Properties predicted by machine learning for known or invented materials

ML-DFT (r2SCAN) predicts that Mn5FeCu in Cmmm has a plasma frequency of 3.00 eV. ML-DFT (r2SCAN) predicts that CaY2Zn6 in P6/mmm has a plasma frequency of 4.91 eV. ML-r2SCAN, from the Fermi surface predicts that Mg2Ti9Zn2Cu8N in Cmmm has a mean plasma frequency of 2.32 eV. ML-DFT (r2SCAN) predicts that Mg16Ta3Pt9Rh4 in Im-3m has a plasma frequency of 2.98 eV. ML-r2SCAN, from the Fermi surface predicts that Y4GeS3 in R-3m has a mean plasma frequency of 3.76 eV. ML-DFT (r2SCAN) gives Ca3Pd4Sn in I4/mmm a plasma frequency of 4.44 eV. ML-DFT (r2SCAN) predicts that Ba2Pd6SiP in R-3m has a plasma frequency of 2.88 eV. ML-DFT (r2SCAN) gives V2In3Si3Sb2Se2 in I4/mmm a plasma energy in r2SCAN of 2.68 eV. ML-DFT (r2SCAN) gives HfNi6Mg6 in Immm a plasma frequency of 3.49 eV. ML-DFT (r2SCAN) gives V4FeGe3 in I4/mcm a plasma frequency of 1.72 eV. ML-DFT (r2SCAN) gives Ba2SrLi2 in P4/mbm a plasma frequency of 1.77 eV. ML-DFT (r2SCAN) predicts that YNi3In9 in R32 has a plasma frequency of 3.66 eV. ML-DFT (r2SCAN) gives SrCaIn4Pd5 in Fmmm a plasma frequency of 4.39 eV. ML-DFT (r2SCAN) gives Ba2CuAu3 in Pmm2 a plasma frequency of 4.09 eV. ML-DFT (r2SCAN) predicts that Ti3TaC4 in Pm-3m has a plasma energy in r2SCAN of 5.25 eV. ML-DFT (r2SCAN) gives HfIn2MoIr6Pd6 in P4/mmm a plasma frequency of 4.12 eV. ML-DFT (r2SCAN) gives BaZr3Zn2Fe12 in I4/mmm a plasma frequency of 2.71 eV. ML-DFT (r2SCAN) gives Tb3O4 in Cmmm a plasma energy in r2SCAN of 3.69 eV. ML-DFT (r2SCAN) gives Ni2AuIn in Fm-3m a plasma frequency of 6.34 eV. ML-DFT (r2SCAN) gives FeTi5Ni12 in P-3 a plasma frequency of 2.05 eV. ML-DFT (r2SCAN) predicts that Sr2La2In3 in R-3m has a plasma frequency of 2.08 eV. ML-DFT (r2SCAN) gives RuPd5 in Cmmm a plasma frequency of 4.73 eV. ML-DFT (r2SCAN) gives Cu2Au3Al in Amm2 a plasma frequency of 7.16 eV. ML-DFT (r2SCAN) predicts that ScTaB4 in Immm has a plasma frequency of 4.68 eV. ML-DFT (r2SCAN) predicts that Au4MnGa3 in P4/mmm has a plasma frequency of 6.79 eV. ML-DFT (r2SCAN) gives Hf3Ta3Ni4Rh6 in R-3m a plasma frequency of 2.72 eV. ML-DFT (r2SCAN) predicts that TaFe2Pt in P4/mmm has a plasma frequency of 4.23 eV. ML-r2SCAN+rVV10 predicts that La5Te5Zn in C2/m has a plasma frequency of 2.23 eV. ML-DFT (r2SCAN) predicts that Zr9Ti7Pt2W3 in C2/m has a plasma frequency of 2.16 eV. ML-DFT (r2SCAN) predicts that YNbCoNiSe4 in P63mc has a plasma frequency of 0.75 eV. ML-DFT (r2SCAN) gives CoMn3Al6 in P3m1 a plasma frequency of 2.76 eV. ML-DFT (r2SCAN) gives ScFe6Mo5Pt9W6 in C2/m a plasma frequency of 2.57 eV.